Estimated by a model fitted to DFT

## R-3m Sr3V2O8 (0001) deposited on P-3m1 Ba3MgNb2O9 (0001)
ML-predicted r2SCAN+rVV10 results
separation work: 1.83 J/m²

## Im-3m Fe (110) deposited on Cmcm CaTi2O4 (010)
ML-predicted r2SCAN+rVV10 results
separation work: 2.86 J/m²